Predictions of a model fitted to DFT for known or invented materials (not first-principles results)

non-crystalline Nb<sub>0.59</sub>Si<sub>0.41</sub>O<sub>1.17</sub>N<sub>0.75</sub>
functional: ML-r2SCAN+rVV10
remark: a learned potential made the glass
density: 4.2 g/cc

non-crystalline Sc<sub>2</sub>O<sub>3</sub>-doped ZrO<sub>2</sub> (5.8 mol% Sc<sub>2</sub>O<sub>3</sub>)
functional: ML-r2SCAN+rVV10
remark: a learned potential made the glass
density: 5.4 g/cc